Estimates, from a fitted model

For each compound: ML-estimated band gap E_g [eV]; ML-estimated enthalpy of formation [eV/atom]; ML-estimated thermal conductivity [W/(cm K)]; ML-estimated static dielectric constant
Rb2AgPS3.2Se0.8 = 2.5 -0.87 0.0042 7.9
W0.25Ge0.75S2 [P6_3/mmc, no. 194] = 1.9 -0.47 0.048 10.6
Ti(AsO4)F = 3.5 -2.41 0.032 16.1
Bi2Se0.05O2.95 = 2.9 -1.22 0.011 40.8
Ag1.9Tl0.1TeS3 = 1.7 -0.10 0.0045 14.2
PCu2Br = 1.9 -0.30 0.017 10.7
CrAg(PtS3)2 = 0.73 -0.44 0.028 14.0
Cd0.97In0.03Se = 1.8 -0.72 0.048 9.9
Sr2ScAsO6 = 4.0 -3.02 0.047 19.1
MgN2Pb0.94Sn0.06 = 1.3 -0.14 0.13 13.7
In0.53Ga0.47P0.7As0.3 = 1.7 -0.41 0.08 12.6
Cu1.85Zn0.66Cd0.418Hg0.022SnS4.1 [I-4, no. 82] = 1.4 -0.57 0.026 11.2
K0.7Na0.3AsSe2 = 1.9 -0.65 0.008 12.7
GaV(TeS4)2 = 1.4 -0.42 0.012 13.6
Cs2Hg3Te4 = 1.8 -0.61 0.0032 13.4
RuSe1.4S0.6 = 1.0 -0.59 0.10 18.3
Sr2NdAg6SbS8 = 1.7 -0.97 0.0034 15.2
ordered KSn0.5Ge1.5Se4 = 1.9 -0.63 0.0075 12.3
SrNd2MnS5 [I4/mcm, no. 140] = 1.9 -2.07 0.012 22.0
V2Cu4Se6O21 = 2.6 -1.18 0.017 11.7
PbS0.86Se0.14 = 0.42 -0.49 0.012 204
AgBeSb = 0.62 0.00 0.09 23.2
Sr3Cu2(ClO2)2 = 1.5 -2.26 0.030 10.4
RbBiO1.99S0.01 = 2.7 -1.45 0.011 11.9